Surrogate-model predictions

1. cubic Si(100) on an orthorhombic PtGeSe(100) substrate: ML-r2SCAN+rVV10 W_sep 2.05 J/m^2
2. P4/nmm SrTiN2(001) on P-43m Cu3VS4(100): ML-r2SCAN+rVV10 W_sep 1.41 J/m^2